Rough figures, taken from calculations and perturbed at random

Calculations on the Be_Si-P_C complex in 4H-SiC with approximate HSE06 yield a ε(0/-1) above the valence band maximum of 0.96 eV. Calculations on a nearest-neighbor pair of Sr replacing a Hf atom and Sr in place of one Hf atom in monoclinic HfO2 with approximate HSE06 (remark: the host may rearrange around Sr_Hf–Sr_Hf(+1); a lower state of Sr_Hf–Sr_Hf(+1) may be missing; the host may rearrange around Sr_Hf–Sr_Hf(0)) yield a transition level above valence band (+1/0) of 0.75 eV.